| formula | symmetry | method | energy of zero-point lattice vibrations [meV/atom] |
|---|---|---|---|
| CaSmAlO4 | I4mm | ML-DFT (r2SCAN) | 67.0 |